Surrogate-model predictions

MgCu2-type ZrW$_2$(110)/cubic MgSe$_2$(110) interface by ML-r2SCAN+rVV10 (remark: this method failed a lab check: work of separation) => work per unit area to separate the interface into two free surfaces 3.48 J/m^2
Ba(110) on PtCoO2(11−20) (delafossite structure) by ML-r2SCAN+rVV10 (remark: this method has passed no lab check, and failed one on pairs that react) => reversible work per unit area to separate the interface into two free surfaces 2.52 J/m^2
orthorhombic CrB(010)/D0a Cu$_3$Al(021) interface by ML-r2SCAN+rVV10 => work per unit area to separate the interface into two free surfaces 3.47 J/m^2
M-GdNbO$_4$(110)/β-BeO$_2$H$_2$(001) interface by ML-r2SCAN+rVV10 => work per unit area to separate the interface into two free surfaces 1.05 J/m^2
trigonal Ti$_2$O(01$\bar{1}$1)/rhombohedral Ba$_3$As$_2$O$_8$(0001) interface by ML-r2SCAN+rVV10 (remark: this method failed a lab check: work of separation) => work per unit area to separate the interface into two free surfaces 0.65 J/m^2
hexagonal TaB$_2$(10$\bar{1}$1)/tetragonal Cu$_2$ZnGeSe$_4$(101) interface by ML-r2SCAN+rVV10 (remark: this method failed a lab check: work of separation) => work per unit area to separate the interface into two free surfaces 1.26 J/m^2
cubic LaSn$_3$(111)/face-centered cubic Al(100) interface by ML-r2SCAN+rVV10 => work per unit area to separate the interface into two free surfaces 1.41 J/m^2
orthorhombic Hf$_3$AlN(001)/hexagonal Co(0001) interface by ML-r2SCAN+rVV10 => work per unit area to separate the interface into two free surfaces 3.91 J/m^2